These notes report only estimates from a machine-learned model of what the named methods would give, not calculations or measurements. Some random noise has been added.

When an interface holding Cr impurities at 9.7e14 cm⁻² between Ta(110) and YOF(0001) (rhombohedral oxyfluoride structure) (remark: not checked against measurements) is treated with ML-predicted r2SCAN, the work of separation is about 0.9 J/m².
ML-predicted HSE06 defect binding energy (pair and separate parts all uncharged, positive means bound) for one Hf atom in place of a host Ge atom and an extra Zr atom between lattice sites on neighbouring sites in SiGe (F-43m): 1.1 eV.
The predicted relaxed film-substrate work of separation for the Au(001)/CuAl2-type Ta2B(101) interface with O at 0.94 monolayer coverage (remark: this method has passed no lab check, and failed one on pairs that react), using ML-predicted r2SCAN+rVV10, is 0.6 J/m2.
According to ML-predicted HSE06, the binding energy (energy released when two neutral defects form a neutral pair) for substitutional P on the O site and an extra Mo atom between lattice sites on neighbouring sites in orthorhombic Si2N2O equals about 4.7 eV.
Our ML-predicted r2SCAN estimate of the interfacial segregation energy for the Li interstitial at the interface of RhSi on Si(110) (remark: an idealized interface) is about -0.6 eV.
